Machine-learning estimates for known or invented materials (not first-principles results):

BiAlO<sub>3</sub>/silver niobate interface, (001) orientation, at the in-plane lattice constant of K<sub>0.5</sub>Ag<sub>0.5</sub>Ta<sub>0.25</sub>Nb<sub>0.75</sub>O<sub>3</sub> / an ML model of a dielectric-dependent hybrid + SOC (remark: this method failed a lab check) / VBO (first layer − the second layer) -0.24 eV
Ba<sub>0.5</sub>Ca<sub>0.5</sub>Hf<sub>0.25</sub>Sn<sub>0.75</sub>O<sub>3</sub>/Ba<sub>0.5</sub>Pb<sub>0.5</sub>TiO<sub>3</sub> interface, (001) orientation, at the in-plane lattice constant of SrZrO<sub>3</sub> / an ML model of a dielectric-dependent hybrid + SOC (remark: this method failed a lab check) / VBO (first layer − the second layer) -1.38 eV
KTa0.25Nb0.75O3/Ba0.5Ca0.5Zr0.25Hf0.75O3 on NdGaO3(001) / an ML model of a dielectric-dependent hybrid + SOC (remark: this method failed a lab check) / VBO (first layer − the second layer) 0.15 eV
KTa<sub>0.5</sub>Sb<sub>0.5</sub>O<sub>3</sub>/strontium titanate interface, (001) orientation, at the in-plane lattice constant of GdScO<sub>3</sub> / an ML model of a dielectric-dependent hybrid + SOC (remark: this method failed a lab check) / VBO (first layer − the second layer) -0.80 eV